# Neural-network predictions for materials that may not exist

We ran ML-DFT (r2SCAN) on FrVB2O6 (Pmn21) and found that its estimated least direct gap with spin-orbit coupling is 3.02 eV.

We ran ML-r²SCAN and HSE06 on Gd4Hf3O12 (P-1, #2) and found that its refractive index is 1.99.

When Rb6Al2In4Se9S3 (P1, #1) is calculated with ML-r²SCAN + SOC, the valence spin splitting is 8.14 meV.

We ran ML-DFT (r2SCAN) on SmAsO4 (samarium orthoarsenate) (Cm, #8) and found that its isochoric specific heat at 298 K is 0.387 J/(g K).

We ran ML-r²SCAN+rVV10 on Tl5S2I (I4/mcm, #140) and found that its estimated gap slope with log volume is 3.14 eV.

We ran ML-r²SCAN with HSE06 band edges on interstitial O in ZnBi2O4 (Fd-3m) (in the growth that favours it most) (remark: further charges may be stable) and found that its formation energy with Fermi level at valence band top (charge +2) is 0.64 eV.

When Ba3ErMg2 (P4/mmm) is calculated with ML-DFT (r2SCAN), the states at Fermi level is 0.94 per eV per atom.

We ran ML-DFT (r2SCAN) on BaCa2(CO3)2F2 (Cmcm) and found that its zero point energy is 87 meV/atom.

We ran ML-DFT (r2SCAN) on Lu4Zn5B6 (Cmc21, #36) and found that its interband ε2 (1.25 eV) is 22.9.

We ran ML-DFT (r2SCAN) on Ca3Al3N5 (P-1, #2) and found that its birefringence is 0.043.

When KHfON (P4/mmm) is calculated with ML-r²SCAN shifted to the HSE06 gap, the refractive index at 589 nm (along c) is 2.09.

We ran ML-DFT (r2SCAN) on TaTcOsGe (F-43m, #216) and found that its net magnetic moment is 0.000 μB per atom.